ML estimates for real and hypothetical materials (not calculations).

compound & functional & remark & result \\
\hline
cubic PbSe(110) on top of tetragonal MgAs$_{4}$(100) & ML-r2SCAN+rVV10 with HSE06 band edges & - & hole barrier from PbSe into MgAs$_{4}$ 0.12 eV \\
trigonal MgI$_{2}$(0001) on top of cubic C(110) & ML-r2SCAN+rVV10 with HSE06 band edges & - & hole barrier from MgI$_{2}$ into C 0.00 eV \\
hexagonal CdSe(11-20) on top of cubic RbBr(100) & ML-r2SCAN+rVV10 with HSE06 band edges & - & hole barrier from CdSe into RbBr 1.46 eV \\
C2/c SrGeO3(100) on R-3m KPrS2(10-14), fit 2 & ML-r2SCAN+rVV10 with HSE06 band edges & 4f levels left out & hole barrier from SrGeO$_{3}$ into KPrS$_{2}$ -2.32 eV \\
Fm-3m KCl(100) on R-3m Bi2Se3(0001) & ML-r2SCAN+rVV10 with HSE06 band edges & - & hole barrier from KCl into Bi$_{2}$Se$_{3}$ -1.51 eV \\
P-43m Cu3TaTe4(100) on Pnnm FeP2(101) & ML-r2SCAN+rVV10 with HSE06 band edges & - & hole barrier from Cu$_{3}$TaTe$_{4}$ into FeP$_{2}$ -0.03 eV \\
cubic BeSe(110) on top of tetragonal ZnGeP$_{2}$(100) & ML-r2SCAN+rVV10 with HSE06 band edges & - & hole barrier from BeSe into ZnGeP$_{2}$ -0.79 eV \\
monoclinic LaNbO$_{4}$(010) on top of hexagonal ZnO(10-10) & ML-r2SCAN+rVV10 with HSE06 band edges & - & hole barrier from LaNbO$_{4}$ into ZnO -1.02 eV \\